These calculated values have been blurred a little, so none is exact

## alpha-Al2O3, nearest-neighbour pair of the V_O defect and the V_Al defect
approximate HSE06 results
remark: the host may rearrange around v_Al–v_O(+2)
+2/+1 ionization level above the VBM: 0.64 eV

## monoclinic HfO2 (P21/c), one Sr atom in place of a host Hf atom adjacent to Sn substituting for Hf
approximate HSE06 results
remark: the host may rearrange around Sn_Hf–Sr_Hf(0)
transition level for 0/-2 relative to the VBM: 1.33 eV